Learned estimates of DFT results for possibly hypothetical materials.

We ran ML-r2SCAN+SOC on C$_{18}$H$_{10}$F$_{2}$P$_{2}$O (P$\bar{1}$) and found that its CB spin-splitting coefficient α is 0.0000 eV Å.
When MgScCl5 (C2/c) is calculated with ML-r2SCAN+U and HSE06, the wavenumber of the most intense infrared band is 321 cm⁻¹.
We ran ML-r2SCAN on Co$_{2}$Sb$_{2}$Ti$_{5}$ (Cmce) and found that its estimated SOC-corrected band gap is 0.00 eV.
We ran ML-r2SCAN on HoNO$_{4}$ (P2/c) and found that its E$_{bind}$ of the hole polaron is 307 meV.
When a substitutional Li impurity at the Hg site (Li$_{Hg}$) in ordered Mg$_{0.75}$Hg$_{0.25}$S (Pmn2$_{1}$) (Δμ at the growth limit of lowest defect ΔH$_{f}$) is calculated with ML-r2SCAN with HSE06 band edges (remark: further charges may be stable), the defect formation energy ΔH$_{D}$,q (q = 0, E$_{F}$ = E$_{V}$) is 1.11 eV.
We ran ML-r2SCAN on Tb2MgSnO6 (P21/c) and found that its ionic dielectric constant is 13.1.
When C$_{28}$H$_{16}$P$_{10}$NiS$_{4}$ (I$\bar{4}$) is calculated with ML-HSE06, the estimated lowest direct bandgap is 2.45 eV.
We ran ML-r2SCAN+rVV10 on AsSb (P2/m) and found that its magnetic moment per atom is 0.000 μ_B/atom.